Estimates, from a fitted model

For each compound: ML-estimated modulus of rigidity [GPa]; ML-estimated formation enthalpy [eV/atom]; ML-estimated Debye θ [K]
Ga3S = 30.0 -0.38 280
PrMnCo = 22.0 -0.10 200
Ba0.92Ni4Sb5.8Sn6.2 = 44.4 -0.32 270